Machine-learning estimates, not calculations

cubic TmMg (100)/cubic YbHg (110) stack; estimated r2SCAN+rVV10; ideal work of separation: 2.18 J m-2